Approximate values: calculated results with some random noise added.

For reference, the approximate PBE0 transition level above valence band (+2/+1) for a pair made of Zn incorporated on the In sublattice and Ti incorporated on the In sublattice in bixbyite In2O3 (Ia-3, #206) (remark: the host may rearrange around Ti_In–Zn_In(+2)) is about 0.74 eV.
For a system consisting of O in place of As at the interface of AlAs on GaAs(001) (1.56×10¹⁴ per cm²) (remark: a nearly equal site gives another shift), the approximate HSE06 segregation energy (from the interior of AlAs) is about 0.0 eV.
Question: For a (10-11) GB in Ru with O substituting for Ru at the site of small Voronoi volume, what is the segregation energy per defect in approximate r2SCAN? Answer: -1.48 eV.
The entry for the β-Ga2O3/β-Al0.25Ga1.75O3 heterojunction, coherently strained to (010)-oriented β-Ga2O3 records the approximate dielectric-dependent hybrid+SOC electron barrier from the first layer into the second as 0.21 eV.
Note on a pair made of antisite Zn on the Ga sublattice and W incorporated on the In sublattice in monoclinic InGaZnO4 (P2/m, #10, chemically ordered alloy): binding energy (positive if they attract) (W_In(+1) + Zn_Ga(-1) → W_In–Zn_Ga(0)) with approximate r2SCAN is about 0.59 eV.
The approximate r2SCAN prediction for the segregation energy (from the interior of Si0.75Ge0.25) of Tl in place of Ge or Si at the interface of Si on Si0.75Ge0.25(001) (1.66×10¹⁴ per cm²) (remark: the alloy is an ordered stand-in) is about -0.1 eV.
In this work, the shift of the band offsets (Ge less Si0.25Ge0.75) for O as an interstitial at the interface of Ge on Si0.25Ge0.75(001) (1.59×10¹⁴ per cm²) (remark: the alloy is an ordered stand-in) at the approximate r2SCAN level is 0.0 eV.
The approximate HSE06+SOC electron barrier from the first layer into the second for the In0.75Ga0.25As0.75Sb0.25/Al0.125Ga0.875Sb heterojunction, coherently strained to (110)-oriented Al0.125Ga0.875Sb is about 0.6 eV.
Entry for Ga interstitial migration in α-quartz SiO2 (charge state +3): approximate r2SCAN upper bound on the migration barrier (in all three dimensions) = about 1.37 eV.
Result for As on Si's site next to interstitial F in α-quartz SiO2 (P3221) (remark: the host may rearrange around As_Si–F_i(-2)), approximate r2SCAN level, metastable transition level above valence band (-1/-2): about 4.66 eV.
According to approximate r2SCAN (Ansatz, on a learned potential's structure, mesh ang: 32), the segregation energy per defect for the Mo Σ5(310) grain boundary with substitutional S at the loose site in a 2-fold supercell equals -1.80 eV.
Result for a pair made of the H interstitial and S incorporated on the O sublattice in α-quartz SiO2 (P3_221, #154), approximate HSE06 level, binding energy (positive if they attract) (between neutral defects): 0.46 eV.
Entry for Si migration by the interstitial mechanism in MoS2 (P63/mmc, bulk 2H, charge +2): approximate HSE06 migration barrier (within the (0 0 1) plane) = 1.19 eV.
If you need the hole barrier from the lower sheet into the upper for a SnSe/SnSe2 heterobilayer (remark: unreliable, as it has next to no gap; this method failed a lab check: barrier for holes), approximate r2SCAN+rVV10 with HSE06 band edges gives -1.7 eV.
Q: What is the approximate r2SCAN binding energy (positive if they attract) (N_O(+5) + W_Hf(+2) → N_O–W_Hf(+7)) for a pair made of W incorporated on the Hf sublattice and N incorporated on the O sublattice in monoclinic ordered Hf0.5Zr0.5O2 (Pc, #7, chemically ordered alloy) (remark: the host may rearrange around N_O–W_Hf(+7); N_O–W_Hf(+7) may not be converged; the host may rearrange around N_O(+5); N_O(+5) may not be converged; a level of N_O–W_Hf may be missing)? A: about -0.86 eV.
